Provenance: each value below was estimated by a machine-learned model emulating the named method, and none was calculated or measured. Some random noise has been added.

The ML-estimated DFT-HSE06 result for the E_bind for neutral defects (positive = bound) of vanadium on the lanthanum site next to zinc on the aluminum site in rhombohedral lanthanum aluminate (R3̄c) is about 4.4 eV.
If ML-estimated DFT-HSE06 is used for a phosphorus–manganese defect pair (P(O)–Mnᵢ) in alpha-aluminum oxide, the resulting pair binding energy (neutral pair from neutral constituents, positive = bound) is 4.9 eV.
For Se replacing C complexed with interstitial Pd in 4H-SiC (P6₃mc), we find the ML-estimated DFT-HSE06 binding energy (positive if they attract) (between neutral defects) to be 1.1 eV.
The ML-estimated DFT-HSE06 value of the E_bind for neutral pair from neutral constituents (positive if bound) for the (Auᵢ + Znᵢ) complex in monoclinic zirconia is 2.4 eV.
Based on ML-estimated DFT-HSE06, the pairing energy for neutral defects (> 0 is attractive) for the Pd-Be pair (Pdᵢ–Be_Ga) in zinc-blende GaP is estimated at about 1.4 eV.
Estimated E_bind for neutral pair from neutral constituents (isolated defects minus complex) for interstitial Ru next to interstitial Zr in monoclinic HfO2 (P21/c) (ML-estimated DFT-HSE06): 0.3 eV.
For reference, the ML-estimated DFT-HSE06 pairing energy for neutral pair from neutral constituents (positive means attraction) for a vacancy–Fe defect pair (VIn–FeIn) in bixbyite indium sesquioxide is 1.3 eV.
We consider the Zn-Hf pair (Zn$_\text{i}$–Hf$_\text{Ga}$) in GaP, for which the ML-estimated DFT-HSE06 binding energy of the complex for neutral defects (energy cost of separating the pair) is 0.7 eV.
This section concerns a nearest-neighbor Sr_Y–Te_O pair in cubic yttrium sesquioxide, whose binding energy Eb (neutral pair from neutral constituents, > 0 is attractive) in ML-estimated DFT-HSE06 is about 1.1 eV.
In ML-estimated DFT-HSE06, the complex binding energy for neutral pair from neutral constituents (energy cost of separating the pair) associated with the silicon–hafnium complex (Si_La–Hf_i) in A-lanthana is 1.4 eV.
Here the E_b for neutral pair from neutral constituents (> 0 is attractive) for a pair made of Nb replacing B and a vacant B site (NbB–VB) in cubic boron nitride (F-43m, no. 216) is given by ML-estimated DFT-HSE06 as 6.51 eV.
The value we adopt for the ML-estimated DFT-HSE06 defect-pair binding energy (all species neutral, positive for attraction) of one N atom in place of a host S atom paired with a single Cl atom replacing S at nearest-neighbour distance in 1L tungsten disulfide is 2.59 eV.
According to ML-estimated DFT-HSE06, the binding energy (positive if they attract) (between neutral defects) for Cl on O's site next to interstitial Mn in bixbyite In2O3 (Ia-3) equals about -0.6 eV.
Applied to a vacancy of Al next to Fe on Al's site in α-Al2O3 (R-3c), ML-estimated DFT-HSE06 gives the binding energy E_b for neutral defects (energy cost of separating the pair) as 1.3 eV.
Evaluating the Eb (positive if bound) for neutral defects for P on the O site neighboring Na on the Ti site in rutile (TiO2) with ML-estimated DFT-HSE06 gives about 5.2 eV.
Property: pairing energy for neutral defects (isolated defects minus complex); system: a Sb-for-O substitution complexed with F in an interstitial position in alpha-alumina; ML-estimated DFT-HSE06 value: about 1.7 eV.
